Surrogate-model predictions

Crystal & Space group & System & Functional & Remark & Result \\
\hline
Cu & Fm-3m & F migration by the vacancy mechanism, fcc, on Cu's site, paired with a vacancy of Cu & ML-predicted r²SCAN & - & migration barrier 0.75 eV \\
rutile TiO$_2$ & - & (Si$_\text{Ti}$ + K$_\text{i}$) complex & estimated HSE & - & binding energy (neutral pair from neutral constituents, isolated defects minus complex) 0.17 eV \\
alpha-Al2O3 & R-3c & Ca on Al's site next to interstitial Cr & surrogate HSE & shallow levels aren't counted & charge-state transition level (0/-) referenced to the VBM 5.71 eV \\
polar orthorhombic HfO$_2$ & - & vacancy-mediated iodine diffusion on the oxygen sublattice, 3+ charge state & ML-estimated HSE & - & migration barrier 2.15 eV \\
InGaZnO$_4$ & #10 & (Ca$_\text{Zn}$ + N$_\text{O}$) complex, chemically ordered alloy & ML-HSE & - & binding energy (Ca$_\text{Zn}$[0] + N$_\text{O}$[0] → (Ca$_\text{Zn}$-N$_\text{O}$)[0], isolated defects minus complex) -0.22 eV \\
beta-Si$_3$N$_4$ & #176 & (C$_\text{N}$ + S$_\text{N}$) complex & ML-predicted HSE & shallow levels aren't counted & charge-state transition level (2+/+) referenced to the VBM 0.73 eV \\
bixbyite Sc$_2$O$_3$ & - & (F$_\text{i}$ + Ni$_\text{i}$) complex & ML-HSE & - & binding energy (F$_\text{i}$[0] + Ni$_\text{i}$[2+] → (F$_\text{i}$-Ni$_\text{i}$)[2+], isolated defects minus complex) 0.71 eV \\
beta-Ga$_2$O$_3$ & #12 & (As$_\text{O}$ + Mo$_\text{Ga}$) complex & ML-estimated HSE & - & binding energy (As$_\text{O}$[0] + Mo$_\text{Ga}$[+] → (As$_\text{O}$-Mo$_\text{Ga}$)[+], isolated defects minus complex) 1.01 eV \\